Rough figures, taken from calculations and perturbed at random.

The short answer is that the approximate hybrid DFT (HSE06) pairing energy (neutral defects, > 0 is attractive) for a Cl–Cl defect pair (Cl$_\text{O}$–Cl$_\text{O}$) in monoclinic Ga$_2$O$_3$ is 0.01 eV.
The approximate PBE0 value of the (3-/4-) charge transition level above the VBM for a C–Hf defect pair (C$_\text{Si}$–Hf$_\text{Si}$) in beta-Si$_3$N$_4$ (P6$_3$/m) (remark: some electrons of C_Si–Hf_Si(-4) may be the host's own; C_Si–Hf_Si(-4) may not be converged) is 5.57 eV.
The approximate PBE0 result for the (+/0) charge transition level above the VBM of a P–vacancy defect pair (P$_\text{Si}$–Va$_\text{Si}$) in HfSiO$_4$ (I4$_1$/amd) (remark: P_Si–v_Si(+1) can rearrange into a lower defect; P_Si–v_Si can rearrange into a lower defect) is 2.28 eV.
We report the approximate DFT (r2SCAN) E$_{seg}$ (from bulk Ge) for substitutional Pb on the Ge site at the GaAs/Ge(001) interface (areal density 0.78 × 10¹⁴ cm⁻²) as about -0.25 eV.
Density functional theory with approximate hybrid DFT (HSE06) puts the E$_{seg}$ (from bulk Ge) for Zn in place of Ge at the interface of GaAs on Ge(110) (1.46×10¹⁴ per cm²) at -0.19 eV.
We report the approximate hybrid DFT (HSE06) metastable (5+/4+) charge transition level below the CBM for C on O's site next to interstitial H in monoclinic ZrO2 (P21/c) (remark: C_O–H_i(+5) may not be converged) as 2.71 eV.
The approximate hybrid DFT (HSE06) data give the (2-/4-) charge transition level below the CBM for a vacancy–vacancy defect pair (Va$_\text{Sn}$–Va$_\text{Sn}$) in tetragonal SnO (remark: the host may rearrange around v_Sn–v_Sn(-2); v_Sn–v_Sn(-4) may not be converged) as about 0.35 eV.
Modelling Ge migration by the interstitial mechanism in YF3 (Pnma, orthorhombic, charge +4) with approximate DFT (r2SCAN), one finds that the E$_m$ (3D, upper bound) is about 2.33 eV.
Here the ΔG$_{seg}$ at grain boundaries for Cu in Ti at 450 K is given by approximate DFT (r2SCAN) as about -0.4 eV.
For reference, the approximate hybrid DFT (HSE06) pairing energy (neutral defects, > 0 is attractive) for Al on Zr's site next to F on O's site in HfZrO4 (Pc, an ordered alloy) is about 4.70 eV.
Applied to migration of the Au$_\text{W}$–Va$_\text{W}$ pair in bcc W, approximate DFT (r2SCAN) gives the energy of vacancy formation as about 3.35 eV.
Q: What is the approximate DFT (r2SCAN) ΔE$_m$ for migration in the (0 0 1) plane for migration of the N$_\text{O}$–Va$_\text{O}$ pair in wurtzite BeO (1- charge state) (remark: At the highest saddle the closed shell isn't the lowest electronic state)? A: about 5.15 eV.
The approximate hybrid DFT (HSE06) prediction for the donor ionization energy (+/0) of Sr substituting for La (Sr$_\text{La}$) in hexagonal La$_2$O$_3$ (P-3m1) (remark: the host may rearrange around Sr_La(+1)) is about 4.66 eV.
This section concerns a Σ13(510) grain boundary in Cu with its roomy atom taken out and S for its tight atom, whose segregation energy normalized by the number of defects in approximate DFT (r2SCAN) is about -0.72 eV.
If approximate hybrid DFT (HSE06) is used for a F–F defect pair (F$_\text{O}$–F$_\text{O}$) in ordered Hf$_{0.5}$Zr$_{0.5}$O$_2$ (Pc, ordered alloy phase), the resulting metastable (0/-) charge transition level below the CBM is about 0.0 eV.
We consider interstitial vanadium diffusion in wurtzite AlN (2+ charge state, unpaired electrons: 3) (remark: r2SCAN's barrier changed by +0.47 eV from the smaller supercell to the larger, so it may not be converged in the cell's size), for which the approximate DFT (r2SCAN) ΔE$_m$ for migration in the (0 0 1) plane is 2.7 eV.
